Estimates, from a fitted model

# ML-estimated Young's modulus E [GPa]; ML-estimated formation enthalpy [eV atom⁻¹]; ML-estimated thermal conductivity κ [W/mK]; ML-estimated volume per atom [Å³/atom]
Ga2.9Ge0.1Fe 172 -0.20 3.42 15.9
Sm3BrO6 130 -2.9 1.59 15.1
Fe0.95Pd0.05 intermetallic 195 0.02 59 12.1
HfZrTaVAuC5 302 -0.55 11.7 11.9
MgNi4Au (F-43m) 172 -0.18 36.8 13.0
VGe9Mo15 286 -0.18 9.5 14.9
Nb2Ge2O 180 -1.1 12.1 15.5
Cr4SnS8 (chromium tin sulfide) 98 -0.8 2.35 18.3
HfZrMoC3 (hafnium zirconium molybdenum carbide) 430 -0.78 15.1 11.8
VGeNi 192 -0.38 5.4 13.0
Sc0.86Nb0.14Mn2 intermetallic (P63/mmc, #194) 162 -0.23 5.8 15.0
Ce2Os3Cu9As7 (P-6) 128 -0.38 1.76 15.9
Dy3Nb0.24Ta0.76O7 (dysprosium niobium tantalum oxide) (Fm-3m, #225) 207 -3.7 1.09 13.3
W0.9Mo0.1C (tungsten molybdenum carbide) 649 -0.22 89 10.4
GdRh3C0.45B0.55 183 -0.67 11.4 14.3
In2Si2S7 44.9 -0.79 1.60 23